Machine-learning estimates, not calculations

cubic MgPd(110)/tetragonal TaO$_{2}$(110) junction by estimated r2SCAN+rVV10 -> work per unit area to separate the interface into two free surfaces 1.59 J m⁻²
orthorhombic Si$_{2}$CN$_{4}$(100)/rhombohedral RhF$_{3}$(10$\bar{1}$4) junction by estimated r2SCAN+rVV10 -> work per unit area to separate the interface into two free surfaces 2.18 J m⁻²
I41/a BaMoO4(001) on P4/nmm ThOSe(001) by estimated r2SCAN+rVV10 -> work per unit area to separate the interface into two free surfaces 0.88 J m⁻²
I4/mmm ZrAl3(101) on Pnma LaYO3(001) by estimated r2SCAN+rVV10 (remark: this method failed a lab check: work of separation) -> work per unit area to separate the interface into two free surfaces 1.69 J m⁻²